Rough figures, taken from calculations and perturbed at random.

For reference, the approximate PBE0 E(0/+) - E_VBM for the Y_Zr-Hᵢ associate in ordered Hf₀.₅Zr₀.₅O₂ (Pc, No. 7, atomically ordered alloy) is about 0.94 eV.
Question: For N on P's site next to Si on In's site in zinc-blende InP (F-43m) (remark: at or just beyond a band edge in HSE06), what is the E(0/+) - E_VBM in approximate r2SCAN? Answer: about 1.15 eV.
For a system consisting of the Ca_Zr-Ge_Zr associate in monoclinic zirconium(IV) oxide (P2₁/c, No. 14), the approximate r2SCAN E(4−/2−) - E_VBM is 3.51 eV.
The approximate HSE06 functional places the E(+/2+) - E_VBM for C on O's site next to C on O's site in beta-Ga2O3 (C2/m) at about 3.52 eV.
Density functional theory with approximate HSE06 puts the E(0/+) - E_VBM for the As_Ga-N_As associate in zinc-blende gallium monoarsenide (F4̄3m, No. 216) (remark: at or just beyond a band edge in HSE06) at about -0.10 eV.
Evaluating the E(+/2+) - E_VBM for the F_O-V_O associate in monoclinic zirconium(IV) oxide with approximate HSE06 gives about 3.5 eV.
In the case of the Ti_Mg-V_O associate in rock-salt magnesium monoxide, the E(−/0) - E_VBM from approximate HSE06 is 6.46 eV.
In this work, the E(4−/2−) - E_VBM for the V_O-V_O associate in α-beryllium monoxide (remark: v_O–v_O(-4) may not be converged) at the approximate r2SCAN level is about 8.0 eV.
Property: E(4−/2−) - E_VBM; system: the Si_Hf-Sr_Hf associate in HfO₂ (hafnium(IV) oxide) (Pca2₁, No. 29) (remark: some electrons of Si_Hf–Sr_Hf(-4) may be the host's own); approximate HSE06 value: 5.5 eV.
Question: For the Mg_Ga-Sn_Ga associate in monoclinic gallium sesquioxide, what is the E(0/+) - E_VBM in approximate PBE0? Answer: 0.96 eV.
The E(+/2+) - E_VBM that approximate r2SCAN assigns to F on O's site next to N on O's site in cubic Sc2O3 (Ia-3) is about 0.30 eV.
For the C_Si-V_O associate in alpha-quartz silicon(IV) oxide (P3₂21, No. 154) (remark: some electrons of C_Si–v_O(-3) may be the host's own; C_Si–v_O(-3) may not be converged), the approximate r2SCAN E(3−/2−) - E_VBM is 6.6 eV.
Density functional theory with approximate PBE0 puts the E(0/+) - E_VBM for the Ti_Hf-Hᵢ associate in polar orthorhombic hafnium(IV) oxide (Pca2₁, No. 29) at about 3.79 eV.
Turning to the B_Al-Zr_Al associate in 2H-aluminium nitride, the approximate HSE06 E(+/2+) - E_VBM amounts to about 0.19 eV.
With exchange and correlation described by approximate PBE0, the E(−/0) - E_VBM for the Cu_Zn-Li_Zn associate in zincite (zinc monoxide) is 1.62 eV.
